# Neural-network predictions for known or invented materials (not simulated directly)

Within ML-r2SCAN meta-GGA, Cs3B6H12Te4Br (space group P6_3mc) is found to have a maximum effective transverse piezoelectric coefficient e_31,f of 0.06 C/m2.
Within ML-r2SCAN and HSE06, La3MnInS7 (space group P6_3) is found to have a maximum effective transverse piezoelectric coefficient e_31,f of 1.0 C/m2.
Within ML-r2SCAN+rVV10 and r2SCAN, HgTl2S4 (space group R3m) is found to have a maximum effective transverse piezoelectric coefficient e_31,f of 0.5 C/m2.
SrCaSn2As2P2 (space group Cmc21) was studied in ML-r2SCAN+rVV10 and r2SCAN, where its maximum effective transverse piezoelectric coefficient e_31,f equals 0.8 C/m2.
Within ML-r2SCAN+U and HSE06, SrLaHfSnO6 (space group P1) is found to have a maximum effective transverse piezoelectric coefficient e_31,f of 0.7 C/m2.
SrZrGe3O9 (space group P-6c2) was studied in ML-r2SCAN meta-GGA, where its maximum effective transverse piezoelectric coefficient e_31,f equals 0.07 C/m2.
Within ML-r2SCAN+rVV10 and r2SCAN, Bi4Te3Se3 (space group Cm) is found to have a maximum effective transverse piezoelectric coefficient e_31,f of 0.26 C/m2.
Mg2BiVO6 (space group Cmc2_1) was studied in ML-r2SCAN meta-GGA, where its maximum effective transverse piezoelectric coefficient e_31,f equals 0.5 C/m2.
BaGa2SnS6 (space group P1) was studied in ML-r2SCAN meta-GGA, where its maximum effective transverse piezoelectric coefficient e_31,f equals 0.6 C/m2.
YBiMg2O2Se2 (space group P1) was studied in ML-r2SCAN meta-GGA, where its maximum effective transverse piezoelectric coefficient e_31,f equals 1.0 C/m2.
AsRhS (space group P2_13) was studied in ML-r2SCAN meta-GGA, where its maximum effective transverse piezoelectric coefficient e_31,f equals 0.15 C/m2.
Within ML-r2SCAN meta-GGA, BaAl4SiS9 (space group P1) is found to have a maximum effective transverse piezoelectric coefficient e_31,f of 0.5 C/m2.
Within ML-r2SCAN meta-GGA, Sr2Lu2O5 (space group Ima2) is found to have a maximum effective transverse piezoelectric coefficient e_31,f of 0.7 C/m2.
Within ML-r2SCAN meta-GGA, SrLi2F8 (space group I422) is found to have a maximum effective transverse piezoelectric coefficient e_31,f of 0.15 C/m2.
Within ML-r2SCAN meta-GGA, NaAlSiSe4 (space group Cm) is found to have a maximum effective transverse piezoelectric coefficient e_31,f of 0.4 C/m2.
Within ML-r2SCAN meta-GGA, Ga3Ag3Se3S2O (space group P1) is found to have a maximum effective transverse piezoelectric coefficient e_31,f of 0.4 C/m2.